At the ML-r²SCAN level, the (110) surface of RbBSe2 in Immm shows an ionization energy of 4.69 eV.
At the ML-r²SCAN level, tetragonal NbNiIrGa in I-4m2 shows an unscreened plasma frequency of 1.66 eV.
According to ML-r²SCAN, Ag2Fe2IrPtAl2 in P-4m2 has a B0 of 163 GPa.
According to ML-r2SCAN+rVV10, tetragonal Ba9In3IrS12I4Cl3 in I4/mcm has a predicted E_gap of 0.74 eV.